Machine-learning estimates for possibly hypothetical materials (not simulated directly):

Ni4ZnGa3 [Cmmm, No. 65], neutral nickel monovacancy
functional: ML-DFT (r2SCAN)
M_tot(with vacancy) − M_tot(pristine): 0.00 Bohr magnetons

Y6Pu2Ni6C2Cl5 [R-3m, No. 166]
functional: ML-r2SCAN+rVV10
E(lowest non-FM order) − E(FM): -7 meV per magnetic atom

HScGeS3 [Pnma, No. 62]
functional: ML-DFT (r2SCAN)
hole mass parallel to the c-axis: 2.7 m_e

Cr6Sb8O25 [P-1]
functional: ML-r2SCAN+U
energy separation to the next conduction band of the same spin: 0.1 eV